Estimates from a network trained on simulations (not first-principles results).

We ran ML-r2SCAN+U and HSE06 on hexagonal Rb3Fe2MnO9 (P6_3mc) and found that its largest shear piezoelectric modulus d is 4.9 pC/N.

When SrTiSi2O7 (C2) is calculated with ML-r²SCAN, the largest shear piezoelectric modulus d is 15.2 pC/N.

We ran ML-r²SCAN on orthorhombic Zn3CrN4 (Pmn2_1) and found that its largest shear piezoelectric modulus d is 6.4 pC/N.

We ran ML-r²SCAN on hexagonal Ca3La3(AlO3)5 (P6_3mc) and found that its largest shear piezoelectric modulus d is 1.65 pC/N.

We ran ML-r²SCAN on monoclinic Ba7SrCr7RhO24 (C2) and found that its largest shear piezoelectric modulus d is 7.2 pC/N.

When trigonal LaZrSbO6 (P312) is calculated with ML-r2SCAN+U and HSE06, the largest shear piezoelectric modulus d is 4.7 pC/N.

We ran ML-r²SCAN on monoclinic La2Y4H9N9 (P2_1) and found that its largest shear piezoelectric modulus d is 7.5 pC/N.

We ran ML-r2SCAN+rVV10 and r2SCAN on rhombohedral ordered Cd0.8Mg0.2Se (R3m) and found that its largest shear piezoelectric modulus d is 10.7 pC/N.